Calculated results with some random noise added

formula & space group & system & method & remark & result \\
\hline
monoclinic HfO2 & - & Ba on the Hf site next to Sc replacing a Hf atom & approximate HSE06 & the host may rearrange around Ba_Hf–Sc_Hf(0); the host may rearrange around Ba_Hf(0) & neutral binding energy 1.7 eV \\
monoclinic ZrO2 & P21/c & substitutional Si on the Zr sublattice next to a Ti_Zr substitution & approximate HSE06 & some electrons of Si_Zr–Ti_Zr(-2) may be the host's own & binding energy associated with Si_Zr(-1) + Ti_Zr(-1) → Si_Zr–Ti_Zr(-2) 0.43 eV \\
4H-SiC & - & C at a Si site paired with S at a C site & approximate HSE06 & C_Si–S_C can rearrange into a lower defect & +1/0 charge-state transition energy above the VBM 2.47 eV \\